Estimated by a model fitted to DFT

crystal, theory, remark, ideal work of separation [J/m²]
cubic Y₂C₃ (110)/orthorhombic CaBr₂ (010) interface, estimated r2SCAN+rVV10, this method failed a lab check: work of separation, 0.7
Pnma Ni3B(010) on Pm-3m PdCu3(110), estimated r2SCAN+rVV10, -, 4.1
tetragonal GeO₂ (110)/orthorhombic BaZnF₄ (010) interface, estimated r2SCAN+rVV10, -, 0.7
Pnnm Zr2Se(100) on Pm-3m HoTl(110), estimated r2SCAN+rVV10, -, 1.8
cubic ScNi₂ (111)/hexagonal Hf (0001) interface, estimated r2SCAN+rVV10, -, 4.6
Im-3m Na(111) on 6H SiC(0001)B, estimated r2SCAN+rVV10, this method failed a lab check: work of separation, 2.3
Pmmn Cu3Sn(100) on P3121 AlPO4(0001), estimated r2SCAN+rVV10, this method failed a lab check: work of separation, 0.9
orthorhombic Cs₂S₃ (110)/tetragonal BaS₃ (101) interface, estimated r2SCAN+rVV10, -, 0.5
Pb (111) on top of Li₃PO₄ (010) (lithiophosphate structure), estimated r2SCAN+rVV10, this method failed a lab check: a work of adhesion's change between two substrates, 0.3
cubic MgPd (110)/cubic Nb₃Ge (110) interface, estimated r2SCAN+rVV10, -, 2.9
Fm-3m Au(111) on I4/m CsAgO(110), estimated r2SCAN+rVV10, this method failed a lab check: work of separation, 0.6
orthorhombic PbCl₂ (100)/cubic ZnS (110) interface, estimated r2SCAN+rVV10, -, 0.4
cubic HfMo₂ (111)/cubic Li₂Te (110) interface, estimated r2SCAN+rVV10, this method failed a lab check: work of separation, 1.5
cubic HfRu (110)/hexagonal Zr₃Al₃C₅ (0001) interface, estimated r2SCAN+rVV10, -, 3
Fm-3m Au(111) on Fm-3m CaS(100), estimated r2SCAN+rVV10, this method failed a lab check: work of separation, 0.8
cubic CsF (100)/orthorhombic Ba₃P₄ (110) interface, estimated r2SCAN+rVV10, -, 0.4